Estimates, from a fitted model

For each compound: ML-estimated band gap [eV]; ML-estimated average atomic volume [Å³]; ML-estimated Debye temperature Θ_D [K]; ML-estimated linear thermal expansion coefficient [10⁻⁶/K]
In2P4Sr3: 1.4 27 280 12.4
Ag2GeTe4Zn: 0.80 30 177 7.9
Ho0.75Bi0.25MnO3: 1.3 11.8 426 8.5
Ca4GaB3O10: 5.8 11.9 513 8.6
AlCl4O2P: 6.5 24 205 25.1
CaGe4N7Y: 3.4 12.7 536 5.5
Cs3N: 1.0 44 86.5 35.6
Ba2EuTaN6: 1.5 16.5 281 10.5
Ba2Si0.92Ge0.08Se4: 2.8 30 186 16.6
Bi3CuGeSe7: 0.72 26 178 12.9
Tl1.2Rb0.8Se: 1.3 34 115 26.6
CoNd2O6V: 0.57 11.8 417 10.9
BrCu2N [Pna21]: 2.0 18.0 199 17.8
YBrO: 5.8 20 261 17.5
InSn0.95Mn0.05PSe: 0.79 25 205 11.1
P2RbS6Sb: 2.8 25 196 20.1